# A fitted model's guesses (not simulated directly)

* MnScTh3N5 (Cm): ML-r2SCAN predicted band gap 0.0 eV
* Pb15TiS48 (Cm): ML-r2SCAN+rVV10 predicted band gap 0.8 eV
* CaTiS3 (P1): ML-r2SCAN predicted band gap 0.8 eV
* MnV2O6 (C2/m): ML-r2SCAN+rVV10 predicted band gap 0.9 eV
* Sr3Be2O5 (P21/c): ML-r2SCAN predicted band gap 4.4 eV
* CaBiO2I (Cmcm): ML-r2SCAN predicted band gap 3.4 eV
* Na3LaU2N6 (C2/m): ML-r2SCAN predicted band gap 1.5 eV
* BaSr2Ca3Zn3W3O18 (P1): ML-r2SCAN predicted band gap 3.3 eV